ML estimates for materials that may not exist (not simulated directly).

| compound | space group | case | theory | remark | result |
|---|---|---|---|---|---|
| AgMgInSe$_3$ | P1, #1 | - | ML-DD-r2SCANH with spin-orbit coupling | - | estimated energy band gap 2.1 eV |
| film of Pt(111) on LaPO$_4$(001) | - | - | ML-r2SCAN+rVV10 with HSE06 band edges | - | Schottky barrier to the conduction band 4.2 eV |
| SrMg$_2$Zn$_{12}$Te$_5$S$_{10}$ | P2$_1$, #4 | vacancy on the Zn sublattice (V$_{Zn}$), Δμ at the growth limit of lowest defect ΔH$_f$ | ML-r2SCAN+rVV10 with HSE06 band edges | further charges may be stable | ΔH$_f$ (E$_F$ = E$_{VBM}$ + E$_g$/2) 0.9 eV |
| Si2MnAlSe4 | I-4 | - | ML-r2SCAN+rVV10 | without LO-TO splitting | highest Γ-point phonon frequency 445 cm⁻¹ |
| Pa$_2$O$_4$F | R$\bar{3}$m, #166 | - | ML-r²SCAN | without LO-TO splitting | highest Γ-point phonon frequency 577 cm⁻¹ |
| 6H-SiC(000$\bar{1}$) covered by Rh$_2$Sn | - | - | ML-r2SCAN with HSE06 band edges | this method failed a lab check | Schottky barrier to the conduction band 1.0 eV |
| Fddd TiSi2(010) on P4/nmm Bi2OS2(001) | - | - | ML-r2SCAN+rVV10 with HSE06 band edges | this method failed a lab check | Schottky barrier to the conduction band -0.3 eV |
| Pd$_3$Nb/a-ZrO$_2$ stack | - | - | ML-r²SCAN | a learned potential made the glass; this method failed a lab check | effective work function 4.4 eV |
| β-Al0.5In0.25Ga1.25O3/β-Al0.75In0.25GaO3 on β-Al0.5In0.25Ga1.25O3(010) | - | - | an ML model of a dielectric-dependent hybrid + SOC | this method failed a lab check | valence band step from the second layer to the first layer 0.1 eV |
| Tl in Mo at 600 K | - | - | ML-r²SCAN | - | Gibbs free energy of grain boundary segregation -1.4 eV |
| Mg$_3$Cd$_2$Se$_5$ | Fm$\bar{3}$m, #225 | - | ML-r²SCAN | without LO-TO splitting | highest Γ-point phonon frequency 245 cm⁻¹ |
| amorphous Ti66Zn24Nb10 oxide | - | - | ML-r2SCAN+rVV10 | a learned potential made the glass | formation energy -3.0 eV per atom |
| Y$_2$Zr$_3$N$_6$ | C2/m, #12 | - | ML-r2SCAN, quasi-harmonic to first order | - | direction-averaged linear expansion coefficient α$_L$(300 K) computed with the r2SCAN functional 9 ×10⁻⁶ K⁻¹ |
| film of TiN(001) on MgWO$_4$(010) | - | - | ML-r2SCAN+rVV10 | this method failed a lab check | reversible work per unit area to separate the interface into two free surfaces 0.8 J/m² |
| a-B$_{0.7}$Tb$_{0.3}$O$_{1.5}$/GaN | - | - | ML-r2SCAN with hybrid band edges | a learned potential made the glass; this method failed a lab check; 4f levels left out | conduction band offset (barrier for electrons) 3.4 eV |
| K$_2$Zr$_3$SnO$_9$ | C2/m, #12 | - | ML-HSE06 | without LO-TO splitting | highest Γ-point phonon frequency 809 cm⁻¹ |